Machine-learning estimates, not calculations

## Pm-3m BaMoO3(100) on Fdd2 Sr3As4(110)
surrogate r2SCAN+rVV10 results
remark: this method failed a lab check: work of separation
work of separation: 1.44 J/m^2